Estimates for ideal, clean interfaces

compound, method, remark, work of separation [J/m²]
LaMg₃ (110)/CdTe (110), surrogate r2SCAN+rVV10, this method failed a lab check: work of separation, 1.18
Au (001)/HfSi (210) (FeB type), surrogate r2SCAN+rVV10, "this method has passed no lab check, and failed one on pairs that react", 2.75
Sr₃Ti₂O₇ (001)/ZnAl₂Se₄ (100), surrogate r2SCAN+rVV10, -, 0.3
Na (110)/Ta₂B (001), surrogate r2SCAN+rVV10, -, 1.42
AgInSe₂ (110)/trigonal GeO₂ (011̄1), surrogate r2SCAN+rVV10, -, 1.19
Nb₃Se₄ (101̄0)/Ba₂NF (0001), surrogate r2SCAN+rVV10, this method failed a lab check: work of separation, 0.76
NiGe (001)/Be (101̄0), surrogate r2SCAN+rVV10, -, 2.38
Cd (0001)/InPS₄ (100), surrogate r2SCAN+rVV10, this method failed a lab check: work of separation, 0.46